Values estimated by a neural network for possibly hypothetical materials.

With ML-r2SCAN, we obtain for Sb3As2PO15 (P4/n, No. 85) a mh* of 6.2 m_e.
Calculations on Ca33H33Fe3MoO3As3 (R3, No. 146) with ML-HSE06 yield an estimated band gap of 1.66 eV.
Calculations on the (001) surface of Hf2Sn2Rh4B (I4/mmm, No. 139) with ML-r2SCAN yield a γ_surf of 0.78 J m⁻².
With ML-r2SCAN, we obtain for K5Li3Br8 (R-3m) an effective mass of electrons of 0.39 m_e.
With ML-r2SCAN+rVV10, we obtain for (Ta2O5)0.493(SiO2)0.418(MgO)0.09 glass (remark: a learned potential made the glass) a density ρ of 5.95 g cm⁻³.
With ML-RPBE, we obtain for the (0001) surface of Ca9Hg5 (P63/m) an energy of carbon adsorption with the revised Perdew–Burke–Ernzerhof (RPBE) functional of 2.84 eV.
With ML-r2SCAN with HSE06's shift, we obtain for (TeO2)0.851(La2O3)0.098(Al2O3)0.052 glass (remark: a learned potential made the glass; this method failed a lab check) an estimated Tauc gap energy ET of 3.74 eV.
With ML-r2SCAN, we obtain for (Ta2O5)0.373(La2O3)0.322(HfO2)0.305 glass (remark: a learned potential made the glass) an ε(0) of 20.8.
With ML-r2SCAN+rVV10 with HSE06 band edges, we obtain for Sn(100) on LiCl(001) (rock salt structure) an electron Schottky barrier of 4.02 eV.
Calculations on GeSeO4 (P21) with ML-r2SCAN+rVV10 yield a compression modulus of 28.2 GPa.
With ML-r2SCAN+rVV10, we obtain for the V-terminated VB2(0001)–TiN(001) interface (remark: this method failed a lab check) a work of separation W_sep of 3.24 J m⁻².
With ML-r2SCAN+rVV10 with HSE06 band edges, we obtain for Ir(110)/1L ZrSe3 (remark: this method failed a lab check) an electron Schottky barrier of 0.26 eV.
Calculations on SrNiF6 (R-3m) with ML-HSE06 yield an electronic contribution to the dielectric constant of 2.88.
With ML-r2SCAN+rVV10 with HSE06 band edges, we obtain for the rutile-structured TiO2(100)–Pb(111) interface an electron Schottky barrier of 0.31 eV.
Calculations on Co2GeO4 (Fd-3m) with ML-r2SCAN yield a static dielectric constant ε0 of 10.0.
With ML-HSE06, we obtain for Ca3W2O9 (C2/c, No. 15) an electronic contribution to the dielectric constant of 4.23.
Calculations on the (132) surface of Y2Hf5Sb3Rh5 (Cmmm, No. 65) with ML-r2SCAN+rVV10 yield an electron work function of 3.87 eV.
With ML-r2SCAN with HSE06 band edges, we obtain for Yb3Ge5 in contact with ZnO(10-10) (remark: this method failed a lab check) an electron Schottky barrier of -0.27 eV.
With ML-r2SCAN, we obtain for Mo8Co2C (C2/m, No. 12) an estimated band gap of 0.00 eV.
With ML-r2SCAN, we obtain for Sr2Au4GaAl3 (P-4m2, No. 115) a compression modulus of 80 GPa.
With ML-r2SCAN+rVV10, we obtain for two-layer NbPd2S3 (remark: this method failed a lab check) an ideal work of separation of 0.395 J m⁻².
Calculations on Hf4Ta2TiSn3Ir12 (Amm2, No. 38) with ML-r2SCAN yield a compression modulus of 240 GPa.
With ML-r2SCAN+rVV10, we obtain for B9H11Br2NO2 (P-1, No. 2) a mh* of 9.8 m_e.
With ML-r2SCAN+rVV10, we obtain for InAgGeSe4 (I-4, No. 82) an average lattice thermal conductivity κL at 300 K without isotope scattering (Boltzmann transport equation, r2SCAN) of 1.81 W/m-K.
With ML-HSEsol, we obtain for GdZr6TaO16 (P1) an estimated band gap of 5.31 eV.
Calculations on BiAlTe (Pnma, No. 62) with ML-r2SCAN+rVV10 yield a compression modulus of 25.1 GPa.
Calculations on graphite/1L MoSi2N4 with ML-r2SCAN+rVV10 yield a work of adhesion W_adh for rigid separation of 0.35 J m⁻².
With an ML model of a learned potential, we obtain for Ga5Ge12Se78S5 glass a density ρ of 3.99 g cm⁻³.
Calculations on the (31-2) surface of SrAgCd (C2/m) with ML-r2SCAN+rVV10 yield an electron work function of 3.10 eV.
Calculations on Ti2Ni3Zn (P4/mmm, No. 123) with ML-r2SCAN yield a shear elastic modulus of 49 GPa.
With ML-r2SCAN+rVV10 with HSE06 band edges, we obtain for a S substitutional on Cl in RbCdCl3 (Pnma, No. 62) (remark: further charges may be stable) a transition level ε(-/0) measured from the VBM of 1.97 eV.
With ML-HSE06, we obtain for the (012) surface of Tb(SO4)F (P21/c, No. 14) (from the bulk band edges) (remark: 4f levels left out) an E_vac − E_VBM of 9.49 eV.